All values below are estimates from a machine-learned model of what the named method would give, not calculations or measurements. Some random noise has been added.

Surrogate r2SCAN+rVV10 predicts the interfacial work of separation (both surfaces relaxed, impurity retained by the one that binds it more strongly) for bismuth(0001) on ruthenium diboride (110) (ruthenium diboride structure) with Si at a coverage of 3/4 ML where the two meet (remark: this method has passed no lab check, and failed one on pairs that react) to be about 1.02 J m⁻².
The entry for the iridium(111)/Al-ended titanium aluminum carbide 312 (0001) (312 MAX structure) stack with 14.1 atoms/nm² of C between the layers (remark: this method has passed no lab check, and failed one on pairs that react) records the surrogate r2SCAN+rVV10 relaxed work of separation (impurity left on the energetically preferred surface) as 2.0 J m⁻².
For the relaxed work of separation (impurity left on the energetically preferred surface) of bismuth(0001) on Sc-ended scandium diboride (0001) (aluminium diboride structure) with S at 1.57 monolayer coverage where the two meet (remark: this method has passed no lab check, and failed one on pairs that react), surrogate r2SCAN+rVV10 yields 0.53 J m⁻².
Surrogate r2SCAN meta-GGA relaxed separation energy per unit area for the silver(111)/molybdenum dioxide (010) (tugarinovite structure) interface after the addition of 7.4 atoms of Cl per square nanometre (remark: not checked against measurements): 0.1 J m⁻².
In the case of an overlayer of lead(001) on Ta-ended tantalum diboride (0001) (aluminium diboride structure) with N at a coverage of 1.12 ML at the buried interface (remark: not checked against measurements), the work of adhesion (energy per area to part the interface into relaxed surfaces, leaving the impurity where the energy is lower) from surrogate r2SCAN meta-GGA is 0.7 J m⁻².
The surrogate r2SCAN+rVV10 functional places the relaxed film-substrate work of separation for the indium(101)/Ti-ended pentatitanium trisilicide (0001) (Mn5Si3 structure) interface with 7.7e14 H atoms per square centimetre (remark: this method has passed no lab check, and failed one on pairs that react) at about 1.62 J m⁻².
With exchange and correlation described by surrogate r2SCAN+rVV10, the film-substrate work of separation (including relaxation, with the impurity remaining on the surface where it is more stable) for the tin(100)/tantalum nitride (110) (rock salt structure) stack with an amount of B equivalent to 0.62 ML between the layers (remark: this method has passed no lab check, and failed one on pairs that react) is about 1.3 J m⁻².
For the relaxed film-substrate work of separation of Hf-ended strontium hafnate (101) (orthorhombic perovskite structure) coated with vanadium(110), with N at a coverage of 1/3 ML at the boundary (remark: not checked against measurements), surrogate r2SCAN meta-GGA yields 1.06 J m⁻².
Q: What is the surrogate r2SCAN meta-GGA relaxed separation work (lower of the values for leaving the impurity on the film or on the substrate) for a layer of beryllium(0001) on a substrate of Nb-ended niobium diboride (0001) (aluminium diboride structure) with 12.0 atoms/nm² of Zr sandwiched between them (remark: not checked against measurements)? A: 3.2 J m⁻².
Going by surrogate r2SCAN meta-GGA, the impurity-modified work of separation for a film of tungsten(110) on zirconium carbide (110) (rock salt structure) with 6.4e14 O atoms per square centimetre at the interface (remark: not checked against measurements) should be about 2.72 J m⁻².
The surrogate r2SCAN+rVV10 prediction for the relaxed film-substrate work of separation of a film of Al$_{3}$Sc(111) on tantalum hemicarbide (0001) (anti-CdI2 structure) with 5.5e14 H atoms per square centimetre at the interface (remark: this method has passed no lab check, and failed one on pairs that react) is 2.98 J m⁻².
Note on the nickel(001)/tantalum nitride (001) (rock salt structure) boundary decorated with 0.62 ML of Cl (remark: not checked against measurements): work of separation (relaxed, with the impurity staying on whichever surface gives the lower energy) with surrogate r2SCAN meta-GGA is 0.8 J m⁻².
Surrogate r2SCAN+rVV10 predicts the impurity-modified work of separation for yttrium oxyfluoride (0001) (rhombohedral oxyfluoride structure) coated with tantalum(110), with 6.4e14 Mg atoms per square centimetre at the boundary (remark: this method failed a lab check: a work of adhesion's change between two substrates) to be 0.85 J m⁻².
Next is the silver(111)/B-ended titanium diboride (0001) (aluminium diboride structure) interface with H impurities at 1.1e15 cm⁻² (remark: not checked against measurements), where surrogate r2SCAN meta-GGA puts the work of separation (relaxed separated slabs minus the joined interface, per unit area, with the impurity on its preferred side) at about 0.49 J m⁻².
Going by surrogate r2SCAN meta-GGA, the work of separation for a layer of chromium(110) on a substrate of hafnium oxide (111) (baddeleyite structure) with 4.1 atoms/nm² of C sandwiched between them (remark: not checked against measurements) should be about 1.2 J m⁻².
Evaluating the relaxed work of separation for chromium(110) on nickel germanide (210) (MnP structure) with N at 7.0 atoms per nm² trapped beneath the film (remark: not checked against measurements) with surrogate r2SCAN meta-GGA gives 1.7 J m⁻².
For the relaxed adhesion energy (work per area to split the interface, minimized over which surface keeps the impurity) of iridium(111) on alumina(01$\bar{1}$2) (corundum structure) with 0.13 ML of O where the two meet (remark: not checked against measurements), surrogate r2SCAN meta-GGA yields about 0.79 J m⁻².
